Surrogate-model predictions

HfMo$_2$(111)/Li$_2$AgSb(110) by ML-predicted r2SCAN+rVV10 (remark: this method failed a lab check: work of separation) → W$_{sep}$ 2.55 J/m2
YNbO$_4$(010)/InN(10$\bar{1}$0) by ML-predicted r2SCAN+rVV10 → W$_{sep}$ 0.78 J/m2
P63/mmc Be(0001) on P42/mnm TiO2(110) by ML-predicted r2SCAN+rVV10 (remark: this method failed a lab check: work of separation) → W$_{sep}$ 1.28 J/m2
Li(110)/LiYF$_4$(112) (scheelite structure) by ML-predicted r2SCAN+rVV10 (remark: this method failed a lab check: a work of adhesion's change between two substrates) → W$_{sep}$ 0.77 J/m2
P4/mmm MnIr(110) on P63/mmc YSF(0001) by ML-predicted r2SCAN+rVV10 (remark: this method failed a lab check: work of separation) → W$_{sep}$ 1.13 J/m2
PtSe$_2$(0001)/BeS(100) by ML-predicted r2SCAN+rVV10 (remark: this method failed a lab check: work of separation) → W$_{sep}$ 0.37 J/m2
Sr(111)/LiGaO$_2$(100) (β-NaFeO2 structure) by ML-predicted r2SCAN+rVV10 (remark: this method failed a lab check: a work of adhesion's change between two substrates) → W$_{sep}$ 2.27 J/m2
Na(110)/AgBr(100) by ML-predicted r2SCAN+rVV10 (remark: this method failed a lab check: work of separation) → W$_{sep}$ 1.3 J/m2
R3c BiAlO3(11-20) on P2/c InNbO4(110) by ML-predicted r2SCAN+rVV10 → W$_{sep}$ 1.99 J/m2
LaSe(100)/BaSiF$_6$(10$\bar{1}$0) by ML-predicted r2SCAN+rVV10 (remark: this method failed a lab check: work of separation) → W$_{sep}$ 0.53 J/m2
Fm-3m Rh(100) on I4/mcm Zr2Ni(110) by ML-predicted r2SCAN+rVV10 → W$_{sep}$ 5.62 J/m2
Hf(0001)/SrVO$_3$(110) (cubic perovskite structure) by ML-predicted r2SCAN+rVV10 (remark: this method has passed no lab check, and failed one on pairs that react) → W$_{sep}$ 3.21 J/m2
Ba$_2$HfS$_4$(001)/BeF$_2$(01$\bar{1}$1) by ML-predicted r2SCAN+rVV10 → W$_{sep}$ 0.62 J/m2
W(110) on SrMoO4(112) (scheelite structure) by ML-predicted r2SCAN+rVV10 (remark: this method failed a lab check: a work of adhesion's change between two substrates) → W$_{sep}$ 1.2 J/m2
P63/mmc Hf(10-10) on R3m Ga3PO7(11-20) by ML-predicted r2SCAN+rVV10 (remark: this method failed a lab check: work of separation) → W$_{sep}$ 4.07 J/m2
Pd$_3$Sn(100)/TiSi(110) by ML-predicted r2SCAN+rVV10 → W$_{sep}$ 3.52 J/m2